Si20.4Sc9.6Al8.5O48.6N12.9 glass; an ML model of a learned potential; density: 2.89 g/cm³